Surrogate-model predictions

estimated HSE06 gives an O interstitial complexed with an interstitial Cu atom in monoclinic HfO$_2$ (space group P2$_1$/c, No. 14) an E$_b$ (Cu$_{i}^{-1}$ + O$_{i}^{-2}$ -> (Cu$_{i}$–O$_{i}$)$^{-3}$, positive if bound) of 0.13 eV.
ML-HSE06 predicts that interstitial Be next to interstitial Fe in wurtzite GaN (space group P63mc) has an E$_b$ (Be$_{i}^{+2}$ + Fe$_{i}^{+1}$ -> (Be$_{i}$–Fe$_{i}$)$^{+3}$, positive if bound) of -0.73 eV.